Machine-learning estimates, not calculations

According to surrogate r2SCAN+rVV10, a Cu₁₅Si₄(100)/CaO(100) junction (remark: this method failed a lab check: work of separation) has a work of interfacial separation of 1.3 J/m^2.

According to surrogate r2SCAN+rVV10, a SrGa₄(101)/HfB₂(101̄1) junction has a work of interfacial separation of 2.3 J/m^2.

According to surrogate r2SCAN+rVV10, a MoC(101̄0)/SrMg₂Sb₂(0001) junction (remark: this method failed a lab check: work of separation) has a work of interfacial separation of 1.4 J/m^2.

At the surrogate r2SCAN+rVV10 level, a BaMg₂Bi₂(0001)/NaHF₂(011̄2) junction shows a work of interfacial separation of 0.6 J/m^2.

At the surrogate r2SCAN+rVV10 level, Pm-3m MgAg(110) on P42/mnm ZnF2(110) (remark: this method failed a lab check: work of separation) shows a work of interfacial separation of 1.1 J/m^2.

According to surrogate r2SCAN+rVV10, a Mg₄Ta₂O₉(0001)/In₂Ge₂O₇(010) junction has a work of interfacial separation of 2.1 J/m^2.

According to surrogate r2SCAN+rVV10, a hexagonal La(0001)/Ru(101̄1) junction has a work of interfacial separation of 3.9 J/m^2.

According to surrogate r2SCAN+rVV10, a SiO₂(100) [I4̄2d]/FeSe₂(010) junction has a work of interfacial separation of 1.6 J/m^2.